# Predictions of a model fitted to DFT

ML-DFT (r2SCAN) run on CrAs2 (C2/m) finished: reflectance at the dip = 47.1 %
ML-DFT (r2SCAN) run on Rh4AuIn5 (P4/mmm) finished: reflectance at the dip = 41.5 %
ML-DFT (r2SCAN) run on NiRu2 (Cmcm) finished: reflectance at the dip = 69.7 %
ML-DFT (r2SCAN) run on Y4PSb2Se (P2/m) finished: reflectance at the dip = 31.3 %
ML-DFT (r2SCAN) run on FeCo2Pd3 (P-31m) finished: reflectance at the dip = 59.4 %
ML-DFT (r2SCAN) run on Y3PtN5 (I4/mcm) finished: reflectance at the dip = 20.7 %
ML-DFT (r2SCAN) run on Sc13VZn7Ni2 (Fm-3m) finished: reflectance at the dip = 43.8 %
ML-r²SCAN+rVV10 run on SrMg2AgN (P4/mmm) finished: reflectance at the dip = 22.6 %
ML-r²SCAN+rVV10 run on TiMnS (P4/nmm) finished: reflectance at the dip = 41.9 %
ML-r²SCAN+rVV10 run on SrHf2MnAgSb6 (P-3c1) finished: reflectance at the dip = 43.2 %
ML-DFT (r2SCAN) run on ScCu2 (I4/mcm) finished: reflectance at the dip = 41.6 %
ML-DFT (r2SCAN) run on Ga3IrSi3 (Pmma) finished: reflectance at the dip = 50.1 %
ML-DFT (r2SCAN) run on Ca9Mg4Zn12Ge2 (C2/m) finished: reflectance at the dip = 56.6 %
ML-DFT (r2SCAN) run on La2Zr5CrIr2 (C2) finished: reflectance at the dip = 49.4 %
ML-DFT (r2SCAN) run on Ba3AlN (Pm-3m) finished: reflectance at the dip = 25.8 %
ML-r²SCAN+rVV10 run on Sr4Li6O5 (Fd-3m) finished: reflectance at the dip = 4.0 %